Estimated by a model fitted to DFT

| Compound | Method | Remark | Work of separation [J m⁻²] |
|---|---|---|---|
| Ru(0001) on KMgF3(110) (cubic perovskite structure) | ML-estimated r²SCAN+rVV10 | this method failed a lab check: a work of adhesion's change between two substrates | 0.64 |
| hexagonal YCu5(0001) covered by rhombohedral trinickel diselenide (10-11) | ML-estimated r²SCAN+rVV10 | - | 2.19 |
| trigonal MgAl2C2(0001) covered by tetragonal tin(110) | ML-estimated r²SCAN+rVV10 | this method failed a lab check: work of separation | 0.89 |
| tetragonal iridium oxide (100) covered by orthorhombic platinum silicide (101) | ML-estimated r²SCAN+rVV10 | - | 2.56 |
| orthorhombic nickel monosilicide (011) covered by tetragonal niobium arsenide (101) | ML-estimated r²SCAN+rVV10 | - | 2.5 |
| interface between palladium(001) and scandium nitride (001) (rock salt type) | ML-estimated r²SCAN+rVV10 | this method failed its lab check | 2.07 |
| hexagonal Ti2GaN(0001) covered by hexagonal nickel arsenide (10-11) | ML-estimated r²SCAN+rVV10 | - | 4.51 |
| orthorhombic zinc germanium nitride (010) covered by hexagonal molybdenum monocarbide (11-20) | ML-estimated r²SCAN+rVV10 | this method failed a lab check: work of separation | 3.04 |
| orthorhombic Ba2ZnAs2(110) covered by tetragonal dinickel boride (101) | ML-estimated r²SCAN+rVV10 | this method failed a lab check: work of separation | 1.37 |
| Pnma ZrPtGe(100) on P4/mmm FeNi(001) | ML-estimated r²SCAN+rVV10 | - | 3.51 |
| tetragonal CsAuCl3(112) covered by rhombohedral lanthanum aluminate (10-14) | ML-estimated r²SCAN+rVV10 | - | 0.65 |
| tetragonal copper dialuminide (211) covered by cubic TbZn(110) | ML-estimated r²SCAN+rVV10 | - | 2.35 |
| Fd-3m TiW(111) [bcc (111)] on F-43m AlP(111)B | ML-estimated r²SCAN+rVV10 | this method failed a lab check: work of separation | 3.6 |
| orthorhombic titanium monoboride (210) covered by hexagonal ThNi2(10-10) | ML-estimated r²SCAN+rVV10 | - | 4.66 |
| I4/mmm RbAgO(110) on I4/mmm SnF4(001) | ML-estimated r²SCAN+rVV10 | - | 0.46 |
| Fm-3m HfN(100) on P-3m1 SnSe2(0001) | ML-estimated r²SCAN+rVV10 | this method failed a lab check: work of separation | 1.79 |
| tungsten(110) (Pm-3n) covered by hexagonal Pt2B(0001) | ML-estimated r²SCAN+rVV10 | - | 4.95 |
| cubic barium stannate (100) covered by cubic V3Sn(110) | ML-estimated r²SCAN+rVV10 | this method failed a lab check: work of separation | 3.98 |
| cubic MgPd(111) covered by cubic ErMg(110) | ML-estimated r²SCAN+rVV10 | - | 2.79 |
| orthorhombic iridium monosilicide (010) covered by hexagonal hafnium(10-11) | ML-estimated r²SCAN+rVV10 | - | 5.16 |
| rhombohedral boron subphosphide (0001) covered by orthorhombic platinum silicide (100) | ML-estimated r²SCAN+rVV10 | this method failed a lab check: work of separation | 3.11 |
| interface between rhodium(111) and ruthenium diboride (210) (ruthenium diboride type) | ML-estimated r²SCAN+rVV10 | this method has passed no lab check, and failed one on pairs that react | 4.26 |
| P212121 Ag2GeO3(001) on I4/mmm Na2HgO2(001) | ML-estimated r²SCAN+rVV10 | - | 0.65 |
| orthorhombic magnesium silicon nitride (010) covered by tetragonal Nb5Ge3(110) | ML-estimated r²SCAN+rVV10 | this method failed a lab check: work of separation | 2.51 |